These calculated values have been blurred a little, so none is exact.

Q: What is the approximate PBE0 (4-/2-) defect level above the top of the valence band for the W_Hf-Al_Hf associate in ordered Hf0.5Zr0.5O2 (Pc, chemically ordered alloy) (remark: some electrons of Al_Hf–W_Hf(-4) may be the host's own; Al_Hf–W_Hf(-4) may not be converged)? A: about 5.6 eV.
For the H_i-N_O associate in sinoite (Si2N2O), we find the approximate r²SCAN (2-/0) defect level above the top of the valence band to be 5.4 eV.
Estimated (0/3+) defect level above the top of the valence band for the C_O-Al_Zr associate in ordered Hf0.5Zr0.5O2 (Pc, chemically ordered alloy) (approximate PBE0): about 3.87 eV.
The approximate r²SCAN data give the (0/+) defect level above the top of the valence band for the V_N-V_Al associate in wurtzite AlN as about 1.25 eV.
Q: What is the approximate r²SCAN (2-/0) defect level above the top of the valence band for the H_i-O_F associate in CaF2 (Fm-3m)? A: about 6.33 eV.
With approximate HSE06, the (3-/2-) defect level above the top of the valence band for C on Si's site next to interstitial Cu in alpha-quartz SiO2 (P3221) (remark: C_Si–Cu_i(-2) can rearrange into a lower defect; the host may rearrange around C_Si–Cu_i(-2); some electrons of C_Si–Cu_i(-2) may be the host's own; C_Si–Cu_i(-3) can rearrange into a lower defect; the host may rearrange around C_Si–Cu_i(-3); some electrons of C_Si–Cu_i(-3) may be the host's own; C_Si–Cu_i(-3) may not be converged; C_Si–Cu_i can rearrange into a lower defect) is about 8.03 eV.
Based on approximate HSE06, the (0/+) defect level above the top of the valence band for the O_C-Mg_C associate in diamond (C) is estimated at 1.4 eV.
In approximate HSE06, the (3-/2-) defect level above the top of the valence band associated with a pair made of substitutional vanadium on the Si site and substitutional Mg on the Si site in 4H-SiC (remark: at or just beyond a band edge in HSE06) is about 3.0 eV.
As for the V_As-Zn_Ga associate in CuAu-type In0.5Ga0.5As (chemically ordered alloy), the (0/2+) defect level above the top of the valence band with approximate r²SCAN comes out at 0.31 eV.
We report the approximate r²SCAN (+/2+) defect level above the top of the valence band for the N_O-Fe_Ga associate in β-Ga2O3 (C2/m) (remark: Fe_Ga–N_O(+2) has rearranged away from the named sites; the host may rearrange around Fe_Ga–N_O(+2)) as 0.2 eV.
Using approximate HSE06, we find that the (0/+) defect level above the top of the valence band for the point defect Sn_Zn in wurtzite ZnO (P63mc) (remark: at or just beyond a band edge in HSE06) is 3.09 eV.
The approximate PBE0 result for the (-/+) defect level above the top of the valence band of the V_In-Al_Zn associate in InGaZnO4 (P2/m, chemically ordered alloy) (remark: Al_Zn–v_In(+1) can rearrange into a lower defect; the host may rearrange around Al_Zn–v_In(+1); Al_Zn–v_In can rearrange into a lower defect) is 1.85 eV.
Here the (0/+) defect level above the top of the valence band for the Sb_Sn-Ga_Sn associate in rutile SnO2 is given by approximate PBE0 as 0.97 eV.
The approximate PBE0 number for the (-/0) defect level above the top of the valence band of the point defect Zr_Y in cubic Y2O3 (Ia-3) is 6.39 eV.
